## Ac$_9$Ti$_3$In$_2$Si$_2$ [C2/m]
ML-r2SCAN results
localized surface plasmon resonance quality factor −ε$_1$/ε$_2$ at 633 nm: 0.11

## ScAg$_2$H$_3$SeS [C2/c]
ML-r2SCAN results
D$_{calc}$: 4.70 g/cm³

## O$_{19}$H$_{15}$N$_2$Ta [P-1]
ML-r²SCAN+rVV10 shifted to the HSE06 gap results
long-wavelength refractive-index anisotropy: 0.097

## TbMgNi [Cmcm]
ML-r2SCAN results
imaginary dielectric function ε$_2$ (interband only) at 1 eV: 36.0